Estimates, from a fitted model

Columns: ML-estimated refractive index; ML-estimated fundamental gap [eV]; ML-estimated thermal conductivity [W/(m K)]; ML-estimated static dielectric constant
AsFeGd₄NbO₁₂: 2.1 2.6 1.9 19.0
AgKNbNdO₅: 2.1 3.1 1.2 28.1
H₂Hg: 2.1 3.7 2.9 10.4
Cl₃CoCsCu₄O₂: 2.0 2.5 0.76 7.2
BiLiO₃: 2.3 2.4 4.6 17.7
CuF₃₄Fe₆Sr₇: 1.5 3.8 1.8 8.6
CoGe₂O₆Rb (P2₁2₁2₁): 1.8 2.7 2.3 8.1
AgInS₆W₂: 3.1 1.5 2.7 12.8
CKOV: 2.3 1.4 5.2 10.0
BKO₈Si₃: 1.6 7.6 2.4 5.6
O₅SSr₂: 1.6 5.7 1.8 9.2
Br₄H₈N₂Pd (P4/mmm): 1.9 1.9 1.6 5.3
Tutton salt Cs₂H₁₂NiO₁₄S₂: 1.5 4.9 1.1 5.2
Bi₃NbO₇: 2.6 2.7 0.9 78
Ta0.2Nb0.8BO4: 2.3 4.3 11 16.7
BaSe₀.₂S₀.₈: 2.2 3.5 3.3 11.7
ClH₄LiO₄: 1.5 6.5 1.2 5.1
Be₁.₈Pt₀.₂GeO₄: 1.8 4.2 10 7.0
TmV5O14 (C2/c): 2.1 2.3 2.1 13.8
F₃H₄MgN: 1.4 9.3 3.4 5.2
IBr3: 2.5 1.8 0.76 5.0
LiLu₀.₉₉Ho₀.₀₁F₄: 1.5 10.9 4.5 7.1
BaLa₃Mn₂S₁₈Sb₅: 2.9 1.4 0.78 26.3
Pb0.8Hf0.2S: 3.8 0.9 0.71 106
Ba₂Cr₂Na₂O₁₃Si₂: 1.9 2.3 2.0 9.5
Ag₂H₄O₁₀S₂Sr: 1.6 4.5 0.8 8.2
Al₅Nd₃O₁₂: 1.9 5.9 8 11.7
Cs₂I₆LaNa: 1.8 4.0 0.42 7.2
Cu₂I₄Tl: 2.5 2.2 0.60 8.2
BiBr₂InO₄Rb₄: 1.8 3.1 0.69 8.7
Cd₂Mo₃O₁₂Rb₂: 1.8 3.8 1.4 7.3
Zn₀.₉₈₆S₀.₁₈₈₇Te₀.₅₆₆₃Sb₀.₂₅₉: 3.0 1.4 2.2 11.9